Estimates, from a fitted model

For each compound: ML-estimated lattice parameter a [nm]; ML-estimated Debye temperature [K]; ML-estimated thermal expansion coefficient [10⁻⁶/K]; ML-estimated bulk modulus [gigapascals]
LuGePd₃ (Pm-3m, #221), 0.5805 235 12.9 136
Gd₂Bi₁₇ (R-3m, #166), 0.820 111 18.0 39.9
Ca₀.₆₉₄La₀.₃₀₆Fe₀.₅Pd₀.₅As₂ (I4/mmm, #139), 0.5457 262 15.6 80
MgCoPt₃ (P6/mmm, #191), 0.3948 270 12.3 188
Rb₂KIF₆ (Fm-3m, #225), 0.857 187 35.6 22.5
TeF (Fm-3m), 0.636 173 23.1 26.3
MgPtF₆ (R-3, #148), 0.5026 324 19.0 31.8
GaSe₀.₇S₀.₃ (P6₃/mmc, #194), 0.3736 219 9.8 31.8
Mo₀.₉Fe₀.₁ (Im-3m, #229), 0.694 442 7.0 260
SbBO₄ (I4₁/amd, #141), 0.5594 585 5.8 144
I₀.₈₈Ni₀.₁₂ (Fm-3m, #225), 0.898 109 35.2 12.5
Tm₂ZnNi (P4/mmm, #123), 0.4803 214 14.1 74
ZnTe₄Sb₂ (R-3m, #166), 0.4465 171 17.9 32.8
Pr₁.₂₅MgGa₀.₀₂Sn₀.₉₈ (F-43m, #216), 0.798 248 13.8 53
PCoAl₅ (P4/mmm, #123), 0.5608 511 12.9 105
Fe₅Si₀.₂Ge₀.₈B₂ (I4/mcm, #140), 0.5939 518 11.2 188